Surrogate-model predictions for possibly hypothetical materials (not calculations).

When ZnSn2O6 (space group Pmmm) is calculated with ML-r²SCAN, the reflectance at 450 nm is 12.4 %.
We ran ML-r²SCAN on InCoPdAu10 (space group Pmmm) and found that its reflectance at 450 nm is 54.4 %.